Machine-learning estimates for known or invented materials (not first-principles results)

With ML-r2SCAN+rVV10, we obtain for Tl2ZnTe2 [C2/c] a direction-averaged phonon thermal conductivity of the isotopically pure crystal at 300 K from the Boltzmann transport equation with r2SCAN of 0.41 W/m·K.
With ML-DFT (r2SCAN), we obtain for a dilute Ag solute in Rh [Fm-3m] an enthalpy of dissolution of the solute from its elemental form of 1.13 eV.
Calculations on the (101) surface of Hf2Al [I4/mmm] with ML-RPBE yield a RPBE-calculated sulfur adsorption energy ΔE_S* of -3.20 eV.
Calculations on melt-quenched amorphous Al9Sb16Se75 with an ML model of a learned potential yield a mass density (ρ) of 4.59 g/cm³.
With ML-r2SCAN+U and HSE06, we obtain for Ni2MnSbO6 [P2/c] a low-frequency dielectric constant of 11.3.
Calculations on Al2(C2Te4)(HPTe3)2·4H2O [P-1] with ML-DFT (r2SCAN) yield an effective mass of holes of 0.87 m0.
Calculations on the (11-21) face of copper (Cu) [P6/mmm] with ML-DFT (r2SCAN) yield an E_vac − E_F of 4.68 eV.
With ML-r2SCAN+rVV10, we obtain for Mn16H16BrNO2S2 [Pc] a formation energy from the elements of -0.42 eV/atom.
With ML-RPBE, we obtain for the (20-1) surface of VS2 [C2/m] a RPBE-calculated hydrogen adsorption energy ΔE_H* of -0.02 eV.
Calculations on CoMnTe2 [P-3m1] with ML-r2SCAN+rVV10 yield a ħω_p of 3.03 eV.
With an ML model of a learned potential, we obtain for melt-quenched amorphous Y0.48Si0.4Ti0.12OxNy (N/(N+O) = 0.14) a mass density (ρ) of 4.07 g/cm³.
With ML-r2SCAN with HSE06 band edges, we obtain for Li replacing Mg (LiMg) in tilasite (CaMg(AsO4)F) (at the chemical potential limit most favorable to the defect) (remark: further charges may be stable) a defect formation energy at mid-gap of 0.48 eV.
With ML-DFT (r2SCAN), we obtain for Rh3Ti2Ru [P4/mmm] an estimated energy band gap of 0.00 eV.
Calculations on Hf6SnO2F22 [P6_3mc] with ML-hybrid DFT (HSE06) yield an estimated energy band gap of 6.34 eV.
Calculations on BeSe (110) (F-43m) grown on Bi12GeO20 (100) (I23) with ML-r2SCAN+rVV10 with HSE06 band edges yield a valence band offset (BeSe relative to Bi12GeO20) of 1.44 eV.
Calculations on the crystalline CaZrN2/a-HfO2 interface with ML-DFT (r2SCAN) (remark: a learned potential made the glass) yield a work per unit area to separate the interface without relaxation of 2.19 J/m2.
Calculations on Ga replacing Be (GaBe) in MgBe3Te4 [P-43m] (at the chemical potential limit most favorable to the defect) with ML-r2SCAN with HSE06 band edges (remark: further charges may be stable) yield a defect formation energy at mid-gap of 0.56 eV.
Calculations on ZnDy2S4 [Pnma] with ML-r2SCAN+rVV10 yield a formation energy from the elements of -2.02 eV/atom.
Calculations on the Ti (0001)/BaO-terminated BaTiO3 (001) interface with ML-r2SCAN+rVV10 with HSE06 band edges yield an n-type SBH of 0.01 eV.
With ML-DFT (r2SCAN), we obtain for Ni2Pd5Al [Pbam] a modulus of rigidity of 61 GPa.
Calculations on LiScSiF6 [P312] with ML-DFT (r2SCAN) yield an estimated energy band gap of 3.71 eV.
Calculations on Mn2SnGeAsTe [P4mm] with ML-DFT (r2SCAN) yield an estimated energy band gap of 0.00 eV.
Calculations on La8MnSb7Te8 [Cmce] with ML-r2SCAN+rVV10 yield a formation energy from the elements of -1.45 eV/atom.
With ML-DFT (r2SCAN), we obtain for Ni3Pd13Te2 [R-3m] an estimated energy band gap of 0.00 eV.
With ML-DFT (r2SCAN), we obtain for Mo3Al [Pm-3n] a ħω_p of 4.24 eV.
With ML-DFT (r2SCAN), we obtain for Ti6Bi3As6Pd4 [Im-3] a bulk resistivity at room temperature of 134 uOhm cm.
With ML-DFT (r2SCAN), we obtain for CoZn2Ag [I4/mmm] a ħω_p of 4.72 eV.
Calculations on YNiRhAs2 [P-1] with ML-DFT (r2SCAN) yield a ħω_p of 2.88 eV.
Calculations on Sn3GeSe4 [P21/c] with ML-r2SCANh yield a low-frequency dielectric constant of 30.1.
Calculations on the (10-12) surface of Hf3Zr2Ge3 [P63/mcm] with ML-DFT (r2SCAN) yield an E_vac − E_F of 3.91 eV.
Calculations on 1L arsenene supported on 1T-TaSe2 with ML-r2SCAN+rVV10 with HSE06 band edges (remark: this method failed a lab check) yield an n-type SBH of 1.26 eV.
With ML-HSE06 + SOC, we obtain for the InxGa1−xAs (x = 0.8125)/AlxGa1−xAs (x = 0.3125) interface, pseudomorphic on GaAs(001) (remark: this method failed a lab check) a conduction band offset (Al0.3125Ga0.6875As relative to In0.8125Ga0.1875As) of 0.80 eV.